Properties predicted by machine learning for possibly hypothetical materials (not calculations)

Within an ML model of a dielectric-dependent hybrid + spin-orbit coupling, a Pb0.5Ca0.5SnO3/Ca0.5Ba0.5TiO3 heterostructure, coherently strained to (001)-oriented PbZr0.25Ti0.75O3 (remark: this method failed a lab check) is found to have a valence band offset Ev(Ca0.5Pb0.5SnO3) − Ev(Ba0.5Ca0.5TiO3) of 0.54 eV.

an AgTaO3/PbTiO3 heterostructure, coherently strained to (001)-oriented LSAT was studied in an ML model of a dielectric-dependent hybrid + spin-orbit coupling (remark: this method failed a lab check), where its valence band offset Ev(AgTaO3) − Ev(PbTiO3) equals -0.49 eV.

NaTa0.25Sb0.75O3/AgNb0.25Sb0.75O3 on PbTiO3(001) was studied in an ML model of a dielectric-dependent hybrid + spin-orbit coupling (remark: this method failed a lab check), where its valence band offset Ev(NaTa0.25Sb0.75O3) − Ev(AgNb0.25Sb0.75O3) equals -1.09 eV.

a Pb0.5Ca0.5ZrO3/KTaO3 heterostructure, coherently strained to (001)-oriented Sr0.5Pb0.5Zr0.75Ge0.25O3 was studied in an ML model of a dielectric-dependent hybrid + spin-orbit coupling (remark: this method failed a lab check), where its valence band offset Ev(Ca0.5Pb0.5ZrO3) − Ev(KTaO3) equals 0.93 eV.

Within an ML model of a dielectric-dependent hybrid + spin-orbit coupling, PbZr0.25Ti0.75O3/NaTa0.5Sb0.5O3 on BiInO3(001) (remark: this method failed a lab check) is found to have a valence band offset Ev(PbZr0.25Ti0.75O3) − Ev(NaTa0.5Sb0.5O3) of 1.25 eV.

a Bi0.5La0.5ScO3/BaTiO3 heterostructure, coherently strained to (001)-oriented LaGa0.5Y0.5O3 was studied in an ML model of a dielectric-dependent hybrid + spin-orbit coupling (remark: this method failed a lab check), where its valence band offset Ev(La0.5Bi0.5ScO3) − Ev(BaTiO3) equals 0.58 eV.

a Pb0.5Ba0.5SnO3/PbZrO3 heterostructure, coherently strained to (001)-oriented Ba0.5Pb0.5ZrO3 was studied in an ML model of a dielectric-dependent hybrid + spin-orbit coupling (remark: this method failed a lab check), where its valence band offset Ev(Ba0.5Pb0.5SnO3) − Ev(PbZrO3) equals -0.73 eV.

Sr0.5Pb0.5HfO3/CaSnO3 on PbHfO3(001) was studied in an ML model of a dielectric-dependent hybrid + spin-orbit coupling (remark: this method failed a lab check), where its valence band offset Ev(Sr0.5Pb0.5HfO3) − Ev(CaSnO3) equals 1.42 eV.

Within an ML model of a dielectric-dependent hybrid + spin-orbit coupling, a β-Al0.25In0.5Ga1.25O3/β-Ga0.75Al1.25O3 heterostructure, coherently strained to (001)-oriented β-Al1.25In0.5Ga0.25O3 (remark: this method failed a lab check) is found to have a valence band offset Ev(β-Al0.25In0.5Ga1.25O3) − Ev(β-Al1.25Ga0.75O3) of 0.35 eV.

Sr0.5Pb0.5SnO3/Sr0.5Ca0.5ZrO3 on SrTiO3(001) was studied in an ML model of a dielectric-dependent hybrid + spin-orbit coupling (remark: this method failed a lab check), where its valence band offset Ev(Sr0.5Pb0.5SnO3) − Ev(Sr0.5Ca0.5ZrO3) equals 1.06 eV.

a SrGeO3/KNbO3 heterostructure, coherently strained to (001)-oriented Ca0.5Pb0.5Zr0.5Ge0.5O3 was studied in an ML model of a dielectric-dependent hybrid + spin-orbit coupling (remark: this method failed a lab check), where its valence band offset Ev(SrGeO3) − Ev(KNbO3) equals 0.19 eV.

Within an ML model of a dielectric-dependent hybrid + spin-orbit coupling, a β-Ga0.5Al1.5O3/β-AlGaO3 heterostructure, coherently strained to (001)-oriented β-Al0.5Ga1.5O3 (remark: this method failed a lab check) is found to have a valence band offset Ev(β-Al1.5Ga0.5O3) − Ev(β-AlGaO3) of -0.17 eV.